Compound  Space group  Theory  Remark  Result
amorphous 31.9Sc2O3·55.1ZrO2·13La2O3  -  ML-r2SCAN+rVV10  a learned potential made the glass  Young's modulus E 125 GPa
Na3VSe4  P-43m, #215  ML-r2SCAN+rVV10  -  average lattice thermal conductivity κL at 300 K without isotope scattering (Boltzmann transport equation, r2SCAN) 0.55 W/(m K)